Approximate values from a learned model (not first-principles results):

crystal	symmetry	system	method	remark	result
Al2Cr3O12	R-3	(01-12) face	ML-r2SCAN meta-GGA	-	VBM depth below vacuum 8.52 eV
a-As25Ga9Ge4S38Te24	-	-	ML-r2SCAN+D3	a learned potential made the glass	energy of formation (E_form) -0.15 eV atom⁻¹
amorphous Si40Mg39B14Li7 oxynitride with 23% N	-	-	ML-r2SCAN+rVV10	a learned potential made the glass	density 2.68 g/cc
Fe7Al5O18	P1	-	ML-r2SCAN+U+rVV10	without LO-TO splitting	top zone-centre optical mode 777 1/cm